Estimated by a model fitted to DFT

| Formula | Functional | Remark | Result |
|---|---|---|---|
| Mo(110) [Im-3m]/SiTe2(01-11) [P-3m1] junction | ML-predicted r2SCAN+rVV10 | - | work of separation (WoS) 3.29 J/m2 |
| interface between Rh(001) and MoN(0001) | ML-predicted r2SCAN+rVV10 | this method has passed no lab check, and failed one on pairs that react | interfacial cleavage energy 3.88 J/m2 |
| SrSe(100) [Fm-3m]/InAs(100) [F-43m] junction | ML-predicted r2SCAN+rVV10 | - | work of separation (WoS) 0.7 J/m2 |
| Zn(10-10) [P63/mmc]/In6WO12(0001) [R-3] junction | ML-predicted r2SCAN+rVV10 | this method failed a lab check: work of separation | work of separation (WoS) 0.75 J/m2 |
| TaAs(103) [I41md]/La(0001) [P63/mmc] junction | ML-predicted r2SCAN+rVV10 | - | work of separation (WoS) 2.59 J/m2 |
| P63/mmc Nb4AlC3(0001) on I-42d AgInS2(110) | ML-predicted r2SCAN+rVV10 | this method failed a lab check: work of separation | work of separation (WoS) 2.77 J/m2 |
| Cu3Au(111) on ZrSi(111) (FeB structure) | ML-predicted r2SCAN+rVV10 | this method has passed no lab check, and failed one on pairs that react | interfacial cleavage energy 2.75 J/m2 |
| CoSi(100) [P213]/VTc(110) [Pm-3m] junction | ML-predicted r2SCAN+rVV10 | - | work of separation (WoS) 4.6 J/m2 |
| V3S(110) [I-42m]/Ir(110) [Fm-3m] junction | ML-predicted r2SCAN+rVV10 | - | work of separation (WoS) 4.58 J/m2 |
| SrTl(100) [Pm-3m]/AgScSe2(10-10) [P-3m1] junction | ML-predicted r2SCAN+rVV10 | this method failed a lab check: work of separation | work of separation (WoS) 1.65 J/m2 |
| TmIn3(100) [Pm-3m]/TiIr3(111) [Pm-3m] junction | ML-predicted r2SCAN+rVV10 | - | work of separation (WoS) 3.45 J/m2 |
| YZn(110) [Pm-3m]/Ni3Sn4(001) [C2/m] junction | ML-predicted r2SCAN+rVV10 | - | work of separation (WoS) 2.42 J/m2 |
| SrSb2O6(10-12) [P-31m]/CaZnF4(001) [I41/a] junction | ML-predicted r2SCAN+rVV10 | - | work of separation (WoS) 1.2 J/m2 |
| Al(111) on BaO-ended BaSnO3(001) (cubic perovskite structure) | ML-predicted r2SCAN+rVV10 | this method failed a lab check: a work of adhesion's change between two substrates | interfacial cleavage energy 1.07 J/m2 |
| Ni3P(110) [I-4]/Ti(10-10) [P63/mmc] junction | ML-predicted r2SCAN+rVV10 | - | work of separation (WoS) 4.32 J/m2 |
| ThNi2(0001) [P6/mmm]/LaCu2(10-11) [P6/mmm] junction | ML-predicted r2SCAN+rVV10 | - | work of separation (WoS) 3.24 J/m2 |
| TaMoN(001) [P4/nmm]/Nb(110) [Im-3m] junction | ML-predicted r2SCAN+rVV10 | - | work of separation (WoS) 2.73 J/m2 |
| P-3m1 Sb2Te(0001) on Pm-3m Po(100) | ML-predicted r2SCAN+rVV10 | - | work of separation (WoS) 0.44 J/m2 |
| V3S(100) [I-42m]/Cu(100) [Fm-3m] junction | ML-predicted r2SCAN+rVV10 | - | work of separation (WoS) 2.81 J/m2 |
| interface between Nb(110) and N-terminated tungsten carbide-type TaN(0001) | ML-predicted r2SCAN+rVV10 | this method has passed no lab check, and failed one on pairs that react | interfacial cleavage energy 6.22 J/m2 |
| P-62m Pd2Si(11-21) on Fm-3m Ni(100) | ML-predicted r2SCAN+rVV10 | - | work of separation (WoS) 4.08 J/m2 |
| W(110) on NiSi2(110) (fluorite structure) | ML-predicted r2SCAN+rVV10 | this method has passed no lab check, and failed one on pairs that react | interfacial cleavage energy 4.43 J/m2 |
| Cmcm Fe3Al2Si4(001) on C2/m CoGe(100) | ML-predicted r2SCAN+rVV10 | - | work of separation (WoS) 3.33 J/m2 |
| Ta(110) [Im-3m]/LuPd(111) [Pm-3m] junction | ML-predicted r2SCAN+rVV10 | - | work of separation (WoS) 3.23 J/m2 |
| Pm-3m ScPd3(100) on Fm-3m SrO(100) | ML-predicted r2SCAN+rVV10 | this method failed a lab check: work of separation | work of separation (WoS) 1.09 J/m2 |
| Fm-3m HoTe(100) on Fm-3m HfC(100) | ML-predicted r2SCAN+rVV10 | - | work of separation (WoS) 1.13 J/m2 |
| interface between Ag(001) and PdSi(111) | ML-predicted r2SCAN+rVV10 | this method has passed no lab check, and failed one on pairs that react | interfacial cleavage energy 2.05 J/m2 |
| Pnnm PtGe2(010) on P21/m Ir4Si5(001) | ML-predicted r2SCAN+rVV10 | - | work of separation (WoS) 2.78 J/m2 |
| Hf(0001) [P63/mmc]/RuO2(100) [P42/mnm] junction | ML-predicted r2SCAN+rVV10 | - | work of separation (WoS) 6.44 J/m2 |
| Nb(111) [Im-3m]/LaPt2(100) [Fd-3m] junction | ML-predicted r2SCAN+rVV10 | - | work of separation (WoS) 3.58 J/m2 |
| TaP(101) [I41md]/CdS(110) [F-43m] junction | ML-predicted r2SCAN+rVV10 | this method failed a lab check: work of separation | work of separation (WoS) 1.71 J/m2 |
| CaCd2Sb2(01-11) [P-3m1]/MgH2(110) [P42/mnm] junction | ML-predicted r2SCAN+rVV10 | - | work of separation (WoS) 0.36 J/m2 |